Rough figures, taken from calculations and perturbed at random.

Checked the approximate HSE06 E_bind (> 0 is attractive) for neutral defects for H_i–Hf_In in InGaZnO4 (No. 10, ordered alloy) and got about 0.08 eV.
What does approximate HSE06 give for the E_bind (> 0 is attractive) for neutral defects of Mg_Ti–Al_Ti in tetragonal SrTiO3 (No. 140) (remark: sensitive to the host's soft mode; the perfect host can distort, which the reference lacks; the host may rearrange around Al_Ti–Mg_Ti(0); the host may rearrange around Mg_Ti(0))? -0.2 eV.
The E_bind (> 0 is attractive) for Al_Ga (q = 0) + Fe_Ga (q = 0) → (Al_Ga–Fe_Ga) (q = 0) that approximate HSE06 assigns to Fe_Ga–Al_Ga in monoclinic Ga2O3 is about -0.13 eV.
The short answer is that the approximate HSE06 E_bind (> 0 is attractive) for neutral defects for Ga on Sb's site next to interstitial H in zinc-blende GaSb (F-43m) (remark: Ga_Sb(0) may not be converged) is about 2.13 eV.
Here the shift in band alignment of Al0.25Ga0.75As with respect to GaAs for phosphorus occupying the arsenic site at the boundary between the Al0.25Ga0.75As layer and the underlying GaAs(001) (areal density 1.56 × 10¹⁴ cm⁻²) is given by approximate HSE06 as about 0.02 eV.
For a system consisting of Ga for Si in plane 3 (site 1, with 4 Si as neighbours) at a contact of amorphous Ti0.50Si0.50 on Si, sample 2, the approximate r2SCAN (VASP, relaxed) electron Schottky barrier shift ΔφBn is about 0.3 eV.
Approximate HSE06 predicts the metastable (0/-) charge transition level above the VBM for Sc_Hf–N_O in o-HfO2 (No. 29) to be about 2.35 eV.
For reference, the approximate HSE06 partitioning energy (bulk Ge minus bulk Si) for Mg in place of Ge or Si at the interface of Ge on Si(110) (1.59×10¹⁴ per cm²) is about -1.03 eV.
The value we adopt for the approximate HSE06 3D migration barrier of Mo migration by the interstitial mechanism in SrTiO3 (I4/mcm, tetragonal, charge +6) (remark: In r2SCAN a form with the displaced host atom further from the guest, or the host further rearranged, lies up to 0.1 eV below the lowest compact form) is about 2.94 eV.
[approximate HSE06] The 3D migration barrier for interstitial Al diffusion in zinc-blende ZnSe (q = +1) is 1.1 eV.
Our approximate r2SCAN+rVV10 with HSE06 band edges estimate of the barrier height for holes going from Bi2Te2S to BN for a boron nitride/Bi2Te2S heterobilayer (remark: this method failed a lab check: barrier for holes) is 1.3 eV.
Checked the approximate PBE0 (2+/+) charge transition level above the VBM for Sc_Hf–Mg_Hf in HfZrO4 (No. 7, ordered alloy) (remark: the host may rearrange around Mg_Hf–Sc_Hf(+2); the host may rearrange around Mg_Hf–Sc_Hf(+1)) and got about 0.7 eV.
The approximate HSE06 prediction for the E_bind (> 0 is attractive) for Fermi level at the valence band maximum of Ti_Si–P_C in 4H-SiC is 0.3 eV.
The predicted (3-/5-) charge transition level below the CBM for H_i–v_Hf in HfZrO4 (No. 7, ordered alloy) (remark: v_Hf–H_i(-5) may not be converged), using approximate HSE06, is 0.57 eV.
Entry for monoclinic Ga4GeO8(20-1) deposited on hexagonal BaAgP(0001): approximate r2SCAN+rVV10 work of separation W_sep = about 0.6 J/m^2.
Modelling Mg replacing Al or Ga at the interface of AlN grown on GaN(0001) (areal density 2.85 × 10¹⁴ cm⁻²) with approximate HSE06, one finds that the ΔE_seg (GaN bulk → interface) is 0.0 eV.
